Calculated results with some random noise added

Formula, Space group, Case, Method, Remark, Result
C, "Fd-3m, no. 227", pair made of interstitial hydrogen and substitutional germanium, approximate HSE06, Ge_C–H_i(0) is lower with its parts further apart, (0/-1) defect level above the top of the valence band 4.03 eV
molybdenite (MoS2), "P63/mmc, no. 194", pair made of a molybdenum vacancy and a tungsten substitutional on molybdenum, approximate HSE06, -, (0/-1) defect level above the top of the valence band 0.23 eV
4H-SiC, -, pair made of a sulfur substitutional on carbon and a boron substitutional on carbon, approximate HSE06, -, (+1/0) defect level above the top of the valence band 3.11 eV
Si2N2O, "Cmc21, no. 36", pair made of an oxygen vacancy and a boron substitutional on silicon, approximate HSE06, the host may rearrange around B_Si–v_O(-3); B_Si–v_O(-3) may not be converged; at or just beyond a band edge in HSE06, (-1/-3) defect level above the top of the valence band 6.76 eV
β-Si3N4, -, pair made of a nitrogen vacancy and a carbon substitutional on nitrogen, approximate HSE06, -, (0/-1) defect level above the top of the valence band 3.17 eV